junction between InP1−xSbx (x = 0.1875) and InxGa1−xP (x = 0.8125) grown on In0.25Al0.75As(001) | ML-HSE06 with spin–orbit coupling (remark: this method failed a lab check) | ΔEc (In0.8125Ga0.1875P relative to InP0.8125Sb0.1875): 0.14 eV
RbInAs2O7 [C2/c] | ML-r²SCAN | effective hole mass: 5.5 m_0
Ca3Pt2Bi4 [C2/m] | ML-r2SCAN+rVV10 | enthalpy of formation: -0.71 eV per atom
Mg(10-10)/single-layer WS2 | ML-r2SCAN+rVV10 with HSE06 band edges (remark: this method failed a lab check) | n-type barrier height: 0.39 eV
H16C15Se5N5O3 [C2/m] | ML-r2SCAN+rVV10 | estimated E_gap: 0.00 eV
NH4RbBr2 [I41/amd] | ML-r²SCAN | εs: 6.7
non-crystalline Al0.83La0.17O0.644N0.571 | ML-r²SCAN (remark: a learned potential made the glass) | ε(0): 13.0
C12H24N6O6S4 [P-1] | ML-r2SCAN+rVV10 | me*: 5.9 m_0
a-Al0.6Ti0.4O1.7 on top of single-layer WSe2 | ML-r2SCAN with hybrid band edges (remark: a learned potential made the glass; this method failed a lab check) | conduction band offset (CBO, Al0.6Ti0.4O1.7 minus WSe2): 0.36 eV
RuGa on diamond(111) | ML-r2SCAN with HSE06 band edges (remark: this method failed a lab check) | n-type barrier height: 4.34 eV
HfTiMoO7 [P21/m] | ML-HSE | estimated E_gap: 3.71 eV
β-Ga2O3/β-AlIn0.25Ga0.75O3 on β-AlGaO3(010) | an ML model of a dielectric-dependent hybrid with spin–orbit coupling (remark: this method failed a lab check) | ΔEc (β-AlIn0.25Ga0.75O3 relative to β-Ga2O3): 0.61 eV
non-crystalline As35Ga12Si8Te41Se4 | ML-r2SCAN+D3 (remark: a learned potential made the glass) | estimated gap without tail states: 1.19 eV
Si-ended 312 MAX-type Ti3SiC2(0001) covered by V(110) | ML-r2SCAN+rVV10 (remark: this method failed a lab check) | ideal work of separation: 5.03 J/m²
BaMg5Sb4 [P-3m1] | ML-r2SCAN+rVV10 | average lattice thermal conductivity κL at 300 K without isotope scattering (Boltzmann transport equation, r2SCAN): 1.31 W/m·K
SrZnOPo [P63mc] | ML-DD-r2SCANH with spin-orbit coupling | estimated E_gap: 1.77 eV